monoclinic Co2NiGeO4 [Cm, monoclinic] (T/K = 300) was studied in ML-r2SCAN+U, where its isotopically pure lattice thermal conductivity equals 8 W/(m K). Within ML-DFT (r2SCAN), orthorhombic Li2Si2O5 [Imm2, orthorhombic] (T/K = 300) is found to have an isotopically pure lattice thermal conductivity of 22 W/(m K). Within ML-r2SCAN+rVV10, orthorhombic Sn3Tl6Al6Te4S8 [Ccc2, orthorhombic] (temperature: 300) is found to have a mean lattice thermal conductivity with one isotope of each element at 300 K by the Boltzmann equation in r2SCAN of 0.5 W/(m K). Within ML-r2SCAN+rVV10, rhombohedral ScLa3S6 [R-3, rhombohedral] is found to have a mean lattice thermal conductivity with one isotope of each element at 300 K by the Boltzmann equation in r2SCAN of 3.2 W/(m K). monoclinic LaTl2RbSeS2 [P2_1/m, monoclinic] (temperature: 300) was studied in ML-DFT (r2SCAN), where its mean lattice thermal conductivity with one isotope of each element at 300 K by the Boltzmann equation in r2SCAN equals 0.7 W/(m K). tetragonal AlNaTe2 [I4/mcm, tetragonal] (T/K = 300) was studied in ML-r2SCAN+rVV10, where its isotopically pure lattice thermal conductivity equals 1.1 W/(m K). Within ML-r2SCAN+U, triclinic V2InO6 [P-1, triclinic] (T/K = 300) is found to have an isotopically pure lattice thermal conductivity of 5 W/(m K). Within ML-DFT (r2SCAN), rhombohedral V3Y4SmO15 [R3m, rhombohedral] (T/K = 300) is found to have an isotopically pure lattice thermal conductivity of 2.0 W/(m K). monoclinic Mg3TeSe2 [Cc, monoclinic] (T/K = 300) was studied in ML-r2SCAN+rVV10, where its isotopically pure lattice thermal conductivity equals 10 W/(m K). Within ML-DFT (r2SCAN), ScSeO4 [Pc] (at 300 K) is found to have an isotopically pure lattice thermal conductivity of 1.9 W/(m K). Within ML-DFT (r2SCAN), trigonal Sn2AlBa2F11 [P3_2, trigonal] (T/K = 300) is found to have an isotopically pure lattice thermal conductivity of 0.7 W/(m K). triclinic ZrNa2Si2O7 [P-1, triclinic] (T/K = 300) was studied in ML-DFT (r2SCAN), where its isotopically pure lattice thermal conductivity equals 1.9 W/(m K).